Estimates, from a fitted model

For each compound: ML-estimated atomic volume Ω [Å³]; ML-estimated formation enthalpy [eV/atom]
RbGd(MoO4)2: 16.10 -2.5
Fm-3m Ba8RhSe8: 34.6 -2.1
FeAsIr: 13.95 -0.24
PdI2O6F2: 14.99 -0.66
Na0.9Li0.1LaN4O12: 12.98 -1.0
Ag2V4FeO12: 13.11 -2.0
Co(ClO3)2: 14.03 -0.32
SrGd4SiN2O6: 14.17 -3.1
Sr2HoMoO6: 13.83 -3.1
TiAgH6C2OF3: 10.52 -1.2
NbTeH6C2F5: 12.10 -1.3
orthorhombic PrSeAs (Pnma): 24.2 -1.6
Hg3CBr6O2: 27.6 -0.63
Cu2Te3H14C4N2O12: 10.67 -0.8
NdNb11Ag4O31: 11.89 -2.6
Ag9Ce2Mn3P7: 17.91 -0.40
YbC2Ru3: 12.56 -0.24
Fe2V4Pb3O16: 13.58 -2.0
K2CrI2ClO12: 15.98 -0.9
Rb2Nb6PbBr18: 28.5 -1.3
Gd4Ge2S3O7: 15.46 -2.8
P3AlO: 17.63 -1.0
RbPb2: 38.1 -0.25
orthorhombic SrGd0.16Lu1.84O4 (Pnma): 14.17 -3.7